Estimates from a network trained on simulations

C₁₀H₁₂O₃ [P2₁], C_H by ML-HSE06 (remark: further charges may be stable) → donor level (+/0) above Ev 1.6 eV
Ni₂LaAsN [Cmcm] by ML-r2SCAN → electrical resistivity at 300 K 41 uOhm cm
Zr₆IrAu intermetallic [I4/mmm], (110) face by ML-RPBE → energy of hydrogen adsorption with the revised Perdew–Burke–Ernzerhof (RPBE) functional -0.9 eV
ordered Nb₀.₆Ta₀.₄N(101̄10) slab [R3̄m] by ML-r2SCAN → r²SCAN adsorption energy of H -0.9 eV
Eu₁₄Mn₁₆BiSb₁₂ (europium manganese bismuth antimonide) [R3̄m] by ML-r2SCAN → formation energy from the elements -0.8 eV per atom
Os(101̄0) on a BAs(111)A substrate, fit 3 by ML-r2SCAN+rVV10 with HSE06 band edges (remark: this method failed a lab check) → n-type Schottky barrier 1.2 eV
W₄Zr₈Se₇O₂₁ [Pmm2] by ML-PBEsol → incompressibility 97 GPa
Cs4Sr3H10 [Cmce], H vacancy by ML-HSE06 (remark: further charges may be stable) → donor level (+/0) above Ev 2.7 eV
Pd(111)/O-terminated PtCoO₂(011̄1) interface by ML-r2SCAN+rVV10 (remark: this method failed a lab check) → work of separation 2.3 J/m^2
Bi₂SiS₅ [C2/c] by ML-HSE06 → electronic dielectric constant 7.7
Ag₂Se (silver selenide) [Cmcm], (010) face by ML-r2SCAN+rVV10 → valence band maximum below the vacuum level 5.8 eV
Pd₃Ge₂ (palladium germanide) [Cmcm] by ML-r2SCAN+rVV10 → G-modulus 45 GPa
MgO₂H₂(0001)/In₆WO₁₂(0001) by ML-r2SCAN+rVV10 (remark: this method failed a lab check) → work of separation 0.5 J/m^2
RbBiSe₂O₈(0001) slab [P3̄], from the bulk band edges by ML-HSE06 → valence band maximum below the vacuum level 6.7 eV
Mg₉Al₃TlP₁₀ (magnesium aluminum thallium phosphide) [I4̄2d], V_P by ML-r2SCAN with HSE06 band edges (remark: further charges may be stable) → acceptor level (0/-) above Ev 1.7 eV
RbBeN [P63/mmc] by ML-HSE06 → estimated band gap 1.9 eV